Machine-learning estimates, not calculations

With surrogate HSE06, we obtain for K replacing a Si atom next to a C_i interstitial in 4H-SiC (remark: shallow levels aren't counted) a transition level for +2/+1 relative to the VBM of 0.39 eV.